# Output of a DFT surrogate for real and hypothetical materials (not simulated directly)

Calculations on tetragonal Al₄Ni₂Ca (I4/mmm) with ML-r2SCAN yield an estimated electronic band gap of 0.00 eV.